# Learned estimates of DFT results for materials that may not exist (not first-principles results)

- P2H(31-2) slab [#12]: ML-r²SCAN ionization energy 5.4 eV
- Ba3CaS4(201) slab [#65]: ML-r²SCAN ionization energy 4.4 eV
- MgTa2O6 [P321], (10-10) surface: ML-r²SCAN ionization energy 7.9 eV
- Mg4Cu4WO11 [Cm], (11-1) surface: ML-r²SCAN ionization energy 5.4 eV